Properties predicted by machine learning (not calculations).

| compound | space group | case | theory | remark | result |
|---|---|---|---|---|---|
| 2L-Nb2CSe2 | - | - | ML-r²SCAN+rVV10 | this method failed a lab check | work of separation 0.386 J/m² |
| W3CaSr6N6O7 | No. 9 | at 300 K | ML-DFT-r2SCAN | - | isotopically pure lattice thermal conductivity 1.59 W/(m K) |